Task: estimate the ML-DD-RSH-CAM result for the point defect N_O in B4Ba2O11Sc2 (C2/c) (remark: further charges may be stable).
Answer: transition level above valence band (+1/0) 1.84 eV

Task: estimate the ML-HSE06 + SOC result for the junction between InAlAs (In fraction 0.375) and GaAs, (001) orientation, at the in-plane lattice constant of GaP (remark: this method failed a lab check).
Answer: electron barrier from the first layer into the second 0.33 eV